Compound; Space group; Method; Effective hole mass [m0]
Sr2Ag2TeOF2; P4mm; ML-DFT-r2SCAN; 0.79
YFeSb₂O₆; P3̄1c; ML-r2SCAN+U; 2.17